compound  functional  remark  result
P-6m2 InSe(0001) on P63mc MgTe(10-10)  ML-r2SCAN+rVV10 with HSE06 band edges  -  hole barrier from InSe into MgTe 0.07 eV
cubic CaF<sub>2</sub>(110)/orthorhombic RuSb<sub>2</sub>(010) heterojunction  ML-r2SCAN+rVV10 with HSE06 band edges  -  hole barrier from CaF<sub>2</sub> into RuSb<sub>2</sub> -4.38 eV
cubic SnTe(100)/cubic ZnRh<sub>2</sub>O<sub>4</sub>(100) heterojunction  ML-r2SCAN+rVV10 with HSE06 band edges  -  hole barrier from SnTe into ZnRh<sub>2</sub>O<sub>4</sub> 1.54 eV
cubic FeS<sub>2</sub>(100)/tetragonal LaOCl(001) heterojunction  ML-r2SCAN+rVV10 with HSE06 band edges  -  hole barrier from FeS<sub>2</sub> into LaOCl 1.91 eV
cubic AlP(110)/tetragonal K<sub>2</sub>HgO<sub>2</sub>(001) heterojunction, coincidence cell 2  ML-r2SCAN+rVV10 with HSE06 band edges  -  hole barrier from AlP into K<sub>2</sub>HgO<sub>2</sub> -1.28 eV
tetragonal PrOI(001)/monoclinic Lu<sub>2</sub>SiO<sub>5</sub>(10-1) heterojunction, coincidence cell 2  ML-r2SCAN+rVV10 with HSE06 band edges  4f levels left out  hole barrier from PrOI into Lu<sub>2</sub>SiO<sub>5</sub> 1.01 eV
F-43m BAs(110) on Pna21 MgGeN2(100)  ML-r2SCAN+rVV10 with HSE06 band edges  -  hole barrier from BAs into MgGeN<sub>2</sub> 2.13 eV
trigonal GaPO<sub>4</sub>(0001)/cubic MgO(100) heterojunction  ML-r2SCAN+rVV10 with HSE06 band edges  -  hole barrier from GaPO<sub>4</sub> into MgO -1.39 eV
cubic ThO<sub>2</sub>(111)/cubic BaSnO<sub>3</sub>(100) heterojunction  ML-r2SCAN+rVV10 with HSE06 band edges  -  hole barrier from ThO<sub>2</sub> into BaSnO<sub>3</sub> -0.01 eV
film of R-3m NaInS2 (10-11) on I-42m Cu2ZnGeS4 (110)  ML-r2SCAN+rVV10 with HSE06 band edges  -  hole barrier from NaInS<sub>2</sub> into Cu<sub>2</sub>ZnGeS<sub>4</sub> -0.86 eV
R-3c LaAlO3(0001) on P-4m2 InGaAs2(100) [zincblende (110)]  ML-r2SCAN+rVV10 with HSE06 band edges  -  hole barrier from LaAlO<sub>3</sub> into InGaAs<sub>2</sub> -3.70 eV
orthorhombic PbCl<sub>2</sub>(100)/cubic K<sub>2</sub>PdCl<sub>6</sub>(111) heterojunction  ML-r2SCAN+rVV10 with HSE06 band edges  -  hole barrier from PbCl<sub>2</sub> into K<sub>2</sub>PdCl<sub>6</sub> 0.09 eV
orthorhombic PbZrO<sub>3</sub>(001)/tetragonal Ba<sub>2</sub>ZnN<sub>2</sub>(101) heterojunction  ML-r2SCAN+rVV10 with HSE06 band edges  -  hole barrier from PbZrO<sub>3</sub> into Ba<sub>2</sub>ZnN<sub>2</sub> -1.21 eV
cubic Si(100)/cubic InSb(111)A heterojunction  ML-r2SCAN+rVV10 with HSE06 band edges  -  hole barrier from Si into InSb -0.31 eV
tetragonal GeO<sub>2</sub>(100)/monoclinic Ba<sub>2</sub>TiO<sub>4</sub>(10-1) heterojunction  ML-r2SCAN+rVV10 with HSE06 band edges  -  hole barrier from GeO<sub>2</sub> into Ba<sub>2</sub>TiO<sub>4</sub> -0.89 eV
hexagonal WSe<sub>2</sub>(0001)/trigonal Sm<sub>2</sub>O<sub>2</sub>Se(01-11) heterojunction, coincidence cell 2  ML-r2SCAN+rVV10 with HSE06 band edges  4f levels left out  hole barrier from WSe<sub>2</sub> into Sm<sub>2</sub>O<sub>2</sub>Se 0.14 eV